Estimates from a network trained on simulations for possibly hypothetical materials (not first-principles results)

With ML-r²SCAN+rVV10, we obtain for Rh(111) deposited on MoC(10−10) (remark: this method failed a lab check) an ideal work of separation of 5.22 J/m².

Calculations on W(110) deposited on BaF<sub>2</sub>(111) with ML-r²SCAN+rVV10 (remark: this method failed a lab check) yield an ideal work of separation of 0.69 J/m².

With ML-r²SCAN+rVV10, we obtain for NiAl(110) on TiSi2(001) (C49 structure) (remark: this method failed a lab check) an ideal work of separation of 2.94 J/m².

With ML-r²SCAN+rVV10, we obtain for Nb(110) deposited on Ta<sub>2</sub>O<sub>5</sub>(100) (remark: this method failed a lab check) an ideal work of separation of 2.40 J/m².

With ML-r²SCAN+rVV10, we obtain for Pb(111) deposited on Ta-terminated TaB<sub>2</sub>(0001) (remark: this method failed a lab check) an ideal work of separation of 2.72 J/m².

Calculations on Ni(001) on Sr-ended SrVO3(001) (cubic perovskite structure) with ML-r²SCAN+rVV10 (remark: this method failed a lab check) yield an ideal work of separation of 1.36 J/m².

Calculations on Al(001) deposited on V<sub>2</sub>C(111) with ML-r²SCAN+rVV10 (remark: this method failed a lab check) yield an ideal work of separation of 3.20 J/m².

With ML-r²SCAN+rVV10, we obtain for Pd(001) deposited on ThO<sub>2</sub>(110) (remark: this method failed a lab check) an ideal work of separation of 1.42 J/m².

With ML-r²SCAN+rVV10, we obtain for Ir(111) deposited on MgF<sub>2</sub>(110) (remark: this method failed a lab check) an ideal work of separation of 0.57 J/m².

Calculations on Ru(0001) deposited on V<sub>2</sub>C(110) with ML-r²SCAN+rVV10 (remark: this method failed a lab check) yield an ideal work of separation of 4.85 J/m².

Calculations on Pb(001) deposited on Sr-terminated SrHfO<sub>3</sub>(010) with ML-r²SCAN+rVV10 (remark: this method failed a lab check) yield an ideal work of separation of 0.49 J/m².

With ML-r²SCAN+rVV10, we obtain for CuPd(110) deposited on Li<sub>2</sub>O(111) (remark: this method failed a lab check) an ideal work of separation of 0.82 J/m².

Calculations on AgMg(110) deposited on Nb<sub>2</sub>O<sub>5</sub>(110) with ML-r²SCAN+rVV10 (remark: this method failed a lab check) yield an ideal work of separation of 1.29 J/m².

Calculations on Zr(0001) deposited on YVO<sub>4</sub>(100) with ML-r²SCAN+rVV10 (remark: this method failed a lab check) yield an ideal work of separation of 2.20 J/m².

With ML-r²SCAN+rVV10, we obtain for Pt3Sn(111) on BeAl2O4(100) (olivine structure) (remark: this method failed a lab check) an ideal work of separation of 1.66 J/m².

Calculations on Pd(001) deposited on Ta<sub>2</sub>O<sub>5</sub>(111) with ML-r²SCAN+rVV10 (remark: this method failed a lab check) yield an ideal work of separation of 1.13 J/m².